# A fitted model's guesses for materials that may not exist

1. Ga<sub>4</sub>CoNi<sub>5</sub>Ru<sub>3</sub>Pt (space group R-3, rhombohedral): ML-DFT-r2SCAN bare plasma frequency ω<sub>pl</sub> 2.8 eV